These calculated values have been blurred a little, so none is exact

Q: What does approximate r2SCAN give for F migration by the interstitial mechanism in ZrO2 (P42/nmc) (tetragonal, charge -1) (remark: With this defect the whole of the smaller supercell can distort from the tetragonal structure, and fall in r2SCAN by 0.4 eV)?
A: The migration barrier (in all three dimensions) is 0.73 eV.